Surrogate-model predictions

## monoclinic hafnia, H interstitial neighboring Hf-site C
estimated hybrid DFT (HSE06) results
remark: shallow levels aren't counted
(2+/3+) triple donor level above the valence band: 0.23 eV

## sapphire (aluminum oxide), Al-site Ge neighboring Al-site Fe
surrogate hybrid DFT (HSE06) results
remark: shallow levels aren't counted
(0/+) donor level above the valence band: 3.65 eV

## 4H-SiC (P63mc), interstitial H next to interstitial K
ML-estimated hybrid DFT (HSE06) results
binding energy (neutral defects, positive if bound): 2.83 eV

## monoclinic zirconium dioxide, Zr-site Zn neighboring Zr-site Nb
ML-estimated hybrid DFT (HSE06) results
binding energy (Nb(Zr)^• + Zn(Zr)^• → (Nb(Zr)–Zn(Zr))^••, positive if bound): 0.07 eV

## monoclinic ordered Hf0.5Zr0.5O2 (Pc, monoclinic), Hf-site Mg neighboring Zr-site Be, alloy with ordered site occupancy
ML-predicted hybrid DFT (HSE06) results
binding energy (Be(Zr)^× + Mg(Hf)^× → (Be(Zr)–Mg(Hf))^×, positive if bound): 1.89 eV

## wurtzite gallium nitride, Mn interstitial neighboring N-site Cl
ML-predicted hybrid DFT (HSE06) results
binding energy (Cl(N)^•• + Mn(i)^× + e⁻ → (Cl(N)–Mn(i))^•, positive if bound): 0.36 eV